Surrogate-model predictions

- P-421c Pd4Se(100) on Pnma SrSnO3(001): estimated r2SCAN+rVV10 (remark: this method failed a lab check: work of separation) work per unit area to separate the interface into two free surfaces 1.52 J/m^2
- film of Pt(111) [Fm-3m] on NdSb(100) [Fm-3m]: estimated r2SCAN+rVV10 work per unit area to separate the interface into two free surfaces 2.84 J/m^2